ML estimates (not first-principles results):

orthorhombic K2Se7TeZr (space group No. 62)
functional: ML-r2SCAN+rVV10
phonon contribution to the Helmholtz free energy (T = 600 K): -206 meV/atom

orthorhombic CH3CsN2O (space group No. 19)
functional: ML-r2SCAN+rVV10
phonon contribution to the Helmholtz free energy (T = 600 K): 83 meV/atom

monoclinic GdLaO12S2Te2 (space group No. 9)
functional: ML-r²SCAN
phonon contribution to the Helmholtz free energy (T = 600 K): -46 meV/atom

cubic GeLi2MgSe4 (space group No. 215)
functional: ML-r2SCAN+rVV10
phonon contribution to the Helmholtz free energy (T = 600 K): -143 meV/atom

triclinic CuDy2RbTe4 (space group No. 2)
functional: ML-r2SCAN+rVV10
phonon contribution to the Helmholtz free energy (T = 600 K): -240 meV/atom

cubic Fe2Mn3O12Sn3 (space group No. 230)
functional: ML-r2SCAN+U
phonon contribution to the Helmholtz free energy (T = 600 K): -63 meV/atom

triclinic ordered K1.5Rb0.5HgTe (space group No. 2)
functional: ML-r²SCAN
phonon contribution to the Helmholtz free energy (T = 600 K): -287 meV/atom

orthorhombic Cs2Ni3S4 (space group No. 69)
functional: ML-r²SCAN
phonon contribution to the Helmholtz free energy (T = 600 K): -149 meV/atom

monoclinic As3Ba2N2NbPt (space group No. 4)
functional: ML-r²SCAN
phonon contribution to the Helmholtz free energy (T = 600 K): -149 meV/atom

Cs8Ba2Bi3Se3Cl15 (space group P41)
functional: ML-r2SCAN+rVV10
phonon contribution to the Helmholtz free energy (T = 600 K): -246 meV/atom

Sc2NiSnO6 (space group P21/c)
functional: ML-r2SCAN+U
phonon contribution to the Helmholtz free energy (T = 600 K): -39 meV/atom

Sr3ZnSb2O9 (space group P63/mmc)
functional: ML-r²SCAN
phonon contribution to the Helmholtz free energy (T = 600 K): -81 meV/atom